Predictions of a model fitted to DFT for materials that may not exist (not simulated directly)

| compound | symmetry | system | functional | remark | result |
|---|---|---|---|---|---|
| Ca$_{7}$NbSb$_{3}$Au$_{10}$ | C2/m, no. 12 | - | ML-r2SCAN | - | enthalpy of formation -0.8 eV atom⁻¹ |
| Sr$_{3}$CrO$_{5}$ | P4/ncc, no. 130 | - | ML-r2SCAN+U | - | bulk modulus 78 GPa |
| non-crystalline Si$_{0.62}$Mg$_{0.29}$Ti$_{0.09}$O$_{x}$N$_{y}$ (N/(N+O) = 0.31) | - | - | ML-r2SCAN | a learned potential made the glass | predicted band gap including tail states 2.3 eV |
| YGeAsO$_{6}$(10$\bar{1}$3) slab | P$\bar{3}$1c, no. 163 | - | ML-r2SCAN | - | surface energy per unit area 1.3 J/m² |
| Si$_{3}$Se$_{2}$S$_{4}$ | Ibam, no. 72 | - | ML-r2SCAN+rVV10 | - | predicted band gap 2.5 eV |
| Sr$_{4}$Al$_{6}$O$_{13}$ | I$\bar{4}$3m, no. 217 | - | ML-r2SCAN+U | - | enthalpy of formation -3.3 eV atom⁻¹ |
| Fm-3m GeTe(100) on P4mm PbTiO3(100) | - | - | ML-r2SCAN+rVV10 with HSE06 band edges | - | valence band step from PbTiO$_{3}$ to GeTe 2.3 eV |
| BaCu$_{2}$VS$_{4}$ | Ama2, no. 40 | native sulfur interstitial (S$_\text{i}$) | ML-r2SCAN with HSE06 band edges | further charges may be stable | E(0/+) - E$_{VBM}$ 0.2 eV |
| Ge2OF2 | C2/m | - | ML-r2SCAN+rVV10 | - | enthalpy of formation -1.8 eV atom⁻¹ |
| Au | Fm-3m | dilute Cr solute | ML-r2SCAN | - | enthalpy of solution from the pure element -0.3 eV |
| K$_{3}$Y$_{3}$RbMg$_{3}$CdAlSe$_{5}$S$_{7}$ | P1, no. 1 | - | ML-r2SCAN+rVV10 | - | predicted band gap 2.7 eV |
| InOF | P4$_{1}$2$_{1}$2, no. 92 | - | ML-vdW-DF-cx | - | predicted band gap 1.4 eV |
| non-crystalline S$_{60}$Sb$_{4}$Se$_{36}$ | - | - | ML-r2SCAN+rVV10 | a learned potential made the glass | density 3.0 g cm⁻³ |
| Pd | - | isolated Ge impurity | ML-r2SCAN | - | enthalpy of solution from the pure element -1.4 eV |
| junction between gallium arsenide and In$_{0.9375}$Ga$_{0.0625}$P, coherently strained to (110)-oriented GaAs | - | - | ML-HSE06 + SOC | this method failed a lab check | conduction band step from GaAs to In$_{0.9375}$Ga$_{0.0625}$P -0.1 eV |
| non-crystalline Ga$_{13}$Ge$_{18}$Se$_{64}$Te$_{5}$ | - | - | ML-r2SCAN+D3 | a learned potential made the glass | ΔE$_{form}$ -0.3 eV atom⁻¹ |
| MgAsSe$_{3}$ | R$\bar{3}$, no. 148 | - | ML-r2SCAN | - | modulus of elasticity in shear 13 GPa |
| ZnGe(BO3)2 | R-3 | (10-14) surface | ML-r2SCAN | - | surface energy per unit area 0.8 J/m² |
| C-doped Ni at 450 K | - | - | ML-r2SCAN | - | grain boundary segregation free energy -0.8 eV |
| niobium monoboride (010) covered by cobalt aluminide (110) | - | - | ML-r2SCAN+rVV10 | this method failed a lab check | W$_{sep}$ 4.2 J/m² |
| SrAuAs | P-6m2 | - | ML-PBEsol + SOC | - | room-temperature resistivity 47 micro-ohm cm |
| Ta$_{5}$Nb$_{4}$Al$_{6}$Ni$_{4}$Pd | C2/m, no. 12 | - | ML-r2SCAN | - | intraband plasma frequency 2.3 eV |
| β-AlGaO3/β-In0.5Ga1.5O3 on β-Al0.25In0.25Ga1.5O3(010) | - | - | an ML model of a dielectric-dependent hybrid + SOC | this method failed a lab check | valence band step from β-In$_{0.5}$Ga$_{1.5}$O$_{3}$ to β-AlGaO$_{3}$ 0.0 eV |
| amorphous SiO$_{2}$/HfO$_{2}$ gate stack with 75% B–25% Na oxide dipole layer | - | - | ML-r2SCAN | a learned potential made the glass; this method failed a lab check; the HfO2 is largely crystalline | threshold voltage shift -0.79 V |